Estimates, from a fitted model

For each compound: ML-estimated Young modulus [GPa]; ML-estimated Debye temperature θ_D [K]; ML-estimated Vickers hardness [GPa]
Zr0.05Hf0.95Si is 250 419 13.4
Ta4VC5 is 505 610 34.5
MnCr1.66Ga0.34O4 is 190 557 12.0
Ti0.38Ta0.53V0.09Se0.08C0.92 is 420 573 24.2
manganese(VI) oxide is 43 296 3.88
CaPb(PO4)2 is 100 406 5.4
Pr7Ni1.89Ge6.11In6 is 90 246 3.17
Ti0.89In0.11 (P6_3/mmc, hexagonal) is 130 373 4.31
Mn0.89Co0.11 (Im-3m, cubic) is 190 432 5.2
Yb2Zr2O7 is 240 506 13.9
ErWO2 is 210 335 9.3
NiAlGe is 150 415 6.9
Si2Ru (Pmmn, orthorhombic) is 280 605 12.3
CuPOSe is 59 266 2.63
Co2Mn4Mo is 210 406 6.6
Mo3AlCN is 330 494 8.2